Estimates, from a fitted model

# ML-estimated fundamental band gap [electronvolts]; ML-estimated atomic volume [Å³ per atom]
EuMg4Co3O12 is 1.0 10.17
BaTiMo2O9 is 2.8 15.25
Na4ZnCdSn2S8 is 2.6 24.7
Bi8I2O11 is 2.6 19.69
Cl2Cu3Te2 is 1.1 22.3
S6Tl3Y is 1.5 25.5
ScAsS2O is 1.9 19.43
In6Al2GeS14 is 2.6 23.1